At the ML-r2SCAN level, Mg5Pt6Sn (space group No. 65) shows a ΔH_f of -0.84 eV per atom. According to ML-r2SCAN, YNi4SnP4 (space group Cmcm) has a ΔH_f of -0.66 eV per atom.